Predictions of a model fitted to DFT for materials that may not exist:

La2Y3Ir2 [C2/m], (001) surface by ML-DFT-r2SCAN => work function 2.8 eV
monoclinic CuRuZnSnTe₄ [Pc, monoclinic] by ML-DFT-r2SCAN => estimated band gap 0.0 eV
cubic LaSb [Fm-3m, cubic], (100) surface by ML-r²SCAN+rVV10 => work function 3.9 eV
LaTaSnClF13 [P1] by ML-r²SCAN+rVV10 => estimated band gap 3.4 eV
melt-quenched amorphous boron lead oxide (Pb/(B+Pb) = 0.41) by ML-r²SCAN+rVV10 (remark: a learned potential made the glass) => Young's modulus 36 GPa
triclinic SbMo₂Se₄ [P-1, triclinic], Hᵢ defect by ML-DFT-HSE06 (remark: further charges may be stable) => transition level above valence band (+1/0) 0.7 eV
hexagonal HfZrC₂ [P6₃/mmc, hexagonal], (10-10) surface by an ML model of the study of adsorption in HSE06 (starting from r²SCAN's structures) => adsorption energy of N by HSE06 -0.9 eV
orthorhombic SrAg₂SiSe₄ [I222, orthorhombic], v_{Se} defect, in the growth regime where the defect forms most readily by ML-r²SCAN+rVV10 with HSE06 band edges (remark: further charges may be stable) => formation energy with Fermi level in mid gap 1.5 eV